Machine-learning estimates, not calculations

compound; method; remark; W_sep [J m⁻²]
Fe₃Al (100)/ZrSi₂ (001) junction; ML-r2SCAN+rVV10; -; 3.4
NbGe₂ (0001)/Ho₂O₂Se (0001) junction; ML-r2SCAN+rVV10; this method failed a lab check: work of separation; 1.27
ThP (100)/Hf₂Ge (211) junction; ML-r2SCAN+rVV10; -; 2.04
R-3c InF3(0001) on R-3m Tl2O(0001); ML-r2SCAN+rVV10; -; 0.51